# A fitted model's guesses for possibly hypothetical materials (not first-principles results)

ML-r²SCAN+rVV10 run on rhombohedral Pb5Sb4Te (space group R3c) finished: ZPE = 14 meV per atom
ML-r²SCAN run on tetragonal CaZn9Al2 (space group I4_1/amd) finished: interband contribution to ε_2 at 1 eV = 67
ML-r²SCAN run on Ba4In2Sn3Pb3Au8 (space group R3m) finished: heat of formation with spin-orbit effects included = -0.5 eV atom⁻¹
ML-r²SCAN shifted to the HSE06 gap run on hexagonal PbCuO2 (space group P6_3/mmc) finished: direct optical absorption onset E_onset at 10 μm⁻¹ = 2.7 eV